formula, method, remark, work of interfacial separation per unit area [J/m²]
Ga(010) on Sn-ended Ti2SnC(0001) (211 MAX structure), ML-r2SCAN+rVV10, this method failed a lab check, 1.66
K (110)–C54-structured TiSi2 (001) interface, ML-r2SCAN+rVV10, this method failed a lab check, 0.82
NiAl(110) on Al2O3(01−12) (corundum structure), ML-r2SCAN+rVV10, this method failed a lab check, 1.21
Rh (111)–MoO2 (100) interface, ML-r2SCAN+rVV10, this method failed a lab check, 2.02
CoAl(110) on N-ended Ti3AlN(111) (antiperovskite structure), ML-r2SCAN+rVV10, this method failed a lab check, 3.69
Sn(100) on BaSO4(100) (baryte structure), ML-r2SCAN+rVV10, this method failed a lab check, 0.32
Ti (0001)–baddeleyite-structured ZrO2 (111) interface, ML-r2SCAN+rVV10, this method failed a lab check, 2.73
In (101)–Si2N2O (110) interface, ML-r2SCAN+rVV10, this method failed a lab check, 1.11
Pt3Sn (111)–CaTiO3 (001) interface, ML-r2SCAN+rVV10, this method failed a lab check, 0.90
Au (111)–KBr (001) interface, ML-r2SCAN+rVV10, this method failed a lab check, 0.42
Mg (0001)–HfC (110) interface, ML-r2SCAN+rVV10, this method failed a lab check, 3.11
Al (111)–quartz-structured SiO2 (0001) interface, ML-r2SCAN+rVV10, this method failed a lab check, 0.22
Ni (111)–Si-terminated Ti3SiC2 (0001) interface, ML-r2SCAN+rVV10, this method failed a lab check, 4.45
Na(110) on SrVO3(110) (cubic perovskite structure), ML-r2SCAN+rVV10, this method failed a lab check, 1.00
Ta (110)–Ti-terminated Ti2GaC (0001) interface, ML-r2SCAN+rVV10, this method failed a lab check, 4.93
Zr (0001)–Ti-terminated Ti2SnC (0001) interface, ML-r2SCAN+rVV10, this method failed a lab check, 3.97